SrMgSc2Al2As2O11 in P-1 / ML-r²SCAN shifted to the HSE06 gap / photon energy at which the direct absorption coefficient reaches 10 μm⁻¹: 5.44 eV